| formula | space group | system | functional | formation energy [eV] |
|---|---|---|---|---|
| CdS | P63mc | neutral S vacancy, S-rich | ML-r2SCAN+rVV10 | 3.02 |
| HfGa8C7 | R-3m | neutral Ga vacancy, Ga-rich | ML-r2SCAN | 2.19 |
| MgGdON | Pca21 | neutral Gd vacancy, Gd-rich | ML-r2SCAN | 8.87 |
| Ti4CoN | I4_1md, No. 109 | neutral N-site vacancy (VN), N-rich | ML-r2SCAN | 4.66 |
| yttrium arsenate | P2_1/c, No. 14 | neutral O-site vacancy (VO), O-rich | ML-r2SCAN+rVV10 | 2.52 |
| BaLa2In2S7 | Pbam | neutral S vacancy, S-rich | ML-r2SCAN+rVV10 | 2.30 |
| nickel molybdate | P2/c, No. 13 | neutral O-site vacancy (VO), O-rich | ML-r2SCAN+U | 4.15 |
| chi-phase Ti5Re24 | - | neutral Ti-site vacancy (VTi), Ti-rich | ML-r2SCAN | 3.74 |
| Fe3Ir | C222_1, No. 20 | neutral Ir-site vacancy (VIr), Ir-rich | ML-r2SCAN | 2.35 |
| Co16SnSi15 | R3, No. 146 | neutral Si-site vacancy (VSi), Si-rich | ML-r2SCAN | 1.13 |
| Zr3SnN | Pm-3m, No. 221 | neutral N-site vacancy (VN), N-rich | ML-r2SCAN | 3.22 |
| CuYNiGe2 | C2/m | neutral Ni vacancy, Ni-rich | ML-r2SCAN | 1.13 |